A fitted model's guesses for real and hypothetical materials (not first-principles results):

Crystal & Space group & Theory & Modulus of rigidity (G) [GPa] \\
\hline
Ba$_2$CaSbO$_6$ & R$\bar{3}$, rhombohedral & ML-r2SCAN meta-GGA & 47.9 \\